Predictions of a model fitted to DFT for real and hypothetical materials (not first-principles results)

ML-r²SCAN run on CaLa2NbGaMo5 [C2/m] finished: shear sound velocity = 2.11 km/s
ML-r²SCAN run on monoclinic La13Sc3O24 [No. 4] finished: shear sound velocity = 2.87 km/s
ML-r²SCAN run on rhombohedral CaAuAl4Zn2 [No. 166] finished: shear sound velocity = 2.84 km/s
ML-r²SCAN run on monoclinic Na2HfO3 [No. 12] finished: shear sound velocity = 3.32 km/s
ML-r2SCAN+rVV10 run on rhombohedral Ge3P2Te6 [No. 160] finished: shear sound velocity = 1.92 km/s
ML-r²SCAN run on monoclinic HfMo2O8 [No. 15] finished: shear sound velocity = 2.79 km/s
ML-r²SCAN run on LaSn6PdRh3Au2 [Cm] finished: shear sound velocity = 1.95 km/s
ML-r²SCAN run on Zr3TiV3SiO16 [P21/c] finished: shear sound velocity = 4.47 km/s
ML-r²SCAN run on SnTeSe4 [P2/m] finished: shear sound velocity = 1.71 km/s
ML-r²SCAN run on tetragonal ScV5Rh2 [No. 115] finished: shear sound velocity = 3.31 km/s
ML-r²SCAN run on tetragonal HfPd4As2 [No. 136] finished: shear sound velocity = 1.76 km/s
ML-r2SCAN+rVV10 run on monoclinic Sr2ScZrAs4 [No. 10] finished: shear sound velocity = 2.69 km/s